Output of a DFT surrogate for possibly hypothetical materials

ML-r²SCAN+rVV10 gives amorphous Si88Ta12 oxynitride with 23% N (remark: a learned potential made the glass) a ρ of 3.24 g/cm^3. ML-r²SCAN+rVV10 gives amorphous Al-Si-Ti-O (cation ratio Al:Si:Ti = 70:24:6) (remark: a learned potential made the glass) a ρ of 3.00 g/cm^3. ML-r²SCAN+rVV10 gives amorphous Hf55Si33Nb7Fe5 oxide (remark: a learned potential made the glass) a ρ of 6.35 g/cm^3. ML-r²SCAN+rVV10 predicts that amorphous B/Ge-doped SiO2 (14 cation % B and 5 cation % Ge) (remark: a learned potential made the glass) has a ρ of 2.23 g/cm^3. ML-r²SCAN+rVV10 predicts that amorphous Ti-Sr-O (cation ratio Ti:Sr = 65:35) (remark: a learned potential made the glass) has a ρ of 4.11 g/cm^3. ML-r²SCAN+rVV10 gives amorphous In-Sn-Si-O (cation ratio In:Sn:Si = 60:25:15) (remark: a learned potential made the glass) a ρ of 6.17 g/cm^3. ML-r²SCAN+rVV10 predicts that amorphous arsenic-antimony-selenium (29 at.% As, 32 at.% Sb and 39 at.% Se) (remark: a learned potential made the glass) has a ρ of 5.19 g/cm^3. ML-r²SCAN predicts that amorphous Fe60B40 (remark: a learned potential made the glass) has a ρ of 6.93 g/cm^3. ML-r²SCAN+rVV10 gives amorphous Na-Sr-Hf-O (cation ratio Na:Sr:Hf = 54:24:22) (remark: a learned potential made the glass) a ρ of 4.94 g/cm^3. ML-r²SCAN+rVV10 predicts that amorphous Si-Sr-Te-O (cation ratio Si:Sr:Te = 59:32:9) (remark: a learned potential made the glass) has a ρ of 3.48 g/cm^3. ML-r²SCAN+rVV10 gives amorphous Al64Ga27C9 oxide (remark: a learned potential made the glass) a ρ of 3.73 g/cm^3. ML-r²SCAN+rVV10 predicts that amorphous Ta62Na25Si13 oxide (remark: a learned potential made the glass) has a ρ of 6.16 g/cm^3. ML-r²SCAN+rVV10 predicts that amorphous Zr-Ti-Bi-O (cation ratio Zr:Ti:Bi = 53:26:21) (remark: a learned potential made the glass) has a ρ of 5.93 g/cm^3. ML-r²SCAN+rVV10 gives amorphous Al19.7Ti11.6B7.3O56.4N4.9 (remark: a learned potential made the glass) a ρ of 3.23 g/cm^3. ML-r²SCAN+rVV10 predicts that amorphous Ti-Ca-O (cation ratio Ti:Ca = 52:48) (remark: a learned potential made the glass) has a ρ of 3.47 g/cm^3. ML-r²SCAN+rVV10 predicts that amorphous B51Si35Zr14 oxide (remark: a learned potential made the glass) has a ρ of 2.49 g/cm^3. ML-r²SCAN predicts that amorphous B40Mo34W13Co13 (remark: a learned potential made the glass) has a ρ of 10.20 g/cm^3. ML-r²SCAN+rVV10 predicts that amorphous Zn54Zr27Ge19 oxide (remark: a learned potential made the glass) has a ρ of 5.30 g/cm^3. ML-r²SCAN+rVV10 gives amorphous Ge26Te59S15 (remark: a learned potential made the glass) a ρ of 4.95 g/cm^3. ML-r²SCAN+rVV10 gives amorphous germanium-selenium-sulfur (38 at.% Ge, 23 at.% Se and 39 at.% S) (remark: a learned potential made the glass) a ρ of 3.54 g/cm^3. ML-r²SCAN+rVV10 gives amorphous Si25.5Al9.4Ca4.3O43.1N17.6 (remark: a learned potential made the glass) a ρ of 2.75 g/cm^3. ML-r²SCAN+rVV10 gives amorphous Sb54Te27Ga19 oxide (remark: a learned potential made the glass) a ρ of 5.65 g/cm^3. ML-r²SCAN+rVV10 gives amorphous Si2Sb3 (remark: a learned potential made the glass) a ρ of 4.98 g/cm^3. ML-r²SCAN predicts that amorphous Co81B10Cr9 (remark: a learned potential made the glass) has a ρ of 8.40 g/cm^3.